Calculated results with some random noise added

Calculations on a pair made of phosphorus replacing tellurium and a vacancy on the zinc sublattice in cubic ZnTe with approximate DFT-HSE06 (remark: the host may rearrange around P_Te–v_Zn(+1); P_Te–v_Zn can rearrange into a lower defect) yield a binding energy (positive if they attract) (Fermi level at the valence band's top) of 1.08 eV.